All results below come from a machine-learned surrogate that estimates what the named method would give; none is a calculation or measurement. Some random noise has been added.

Property: interface segregation energy; system: ZrGe2 on SiGe(110) with B at a site normally held by Si at the interface (remark: an idealized interface); estimated r2SCAN value: -0.19 eV.
We report the estimated r2SCAN solute segregation energy (energy with the dopant at its preferred interface site less that with it in the semiconductor) for substitutional Sn on the Si site at an interface site in the BaGe6/Si(110) stack (remark: an idealized interface) as -0.43 eV.
Property: dopant segregation energy (positive if the dopant prefers the semiconductor interior to every interface site); system: Pd at an interstitial site at the Si(001) face beneath a layer of ScCu (remark: an idealized interface); estimated r2SCAN value: -1.4 eV.
The estimated r2SCAN result for the interfacial segregation energy of interstitial Ag at the buried interface of Ca-covered Si(001) (remark: an idealized interface) is about -3.10 eV.
Turning to N on the Si sublattice at the interface between GdSi (FeB type) and SiGe(001) (remark: an idealized interface), the estimated r2SCAN interfacial segregation energy amounts to -6.2 eV.
Q: What is the estimated r2SCAN solute segregation energy (energy with the dopant at its preferred interface site less that with it in the semiconductor) for an interstitial Ta atom at the Si(001) face beneath a layer of NiZn (remark: an idealized interface)? A: about -2.1 eV.
System: one Hf atom in an interstitial position located at the Ge(001)/Er5Si3 boundary (remark: an idealized interface); functional: estimated r2SCAN; interfacial segregation energy (energy at the preferred interface site, taking the semiconductor interior as zero): -3.4 eV.
Based on estimated r2SCAN, the interface segregation energy (lowest-energy interface site minus semiconductor bulk site) for Sn at a site normally held by Ge at the amorphous Ga2O3/Ge(001) interface (remark: an idealized interface; a learned potential made the glass) is estimated at -0.4 eV.
Result for Co at an interstitial site at the La/Ge(110) interface (remark: an idealized interface), estimated r2SCAN level, solute segregation energy (energy with the dopant at its preferred interface site less that with it in the semiconductor): -2.02 eV.
If estimated r2SCAN is used for Sc2Pt on Si(001) with one Cu atom in an interstitial position at the interface (remark: an idealized interface), the resulting energy of segregation (dopant at the optimal interface site minus dopant in the semiconductor) is -1.9 eV.
Estimated r2SCAN | the RhGa/Si(001) heterointerface hosting interstitial Pt (remark: an idealized interface) | minimum segregation energy (interface minus semiconductor interior, at the most favourable site) | -2.8 eV
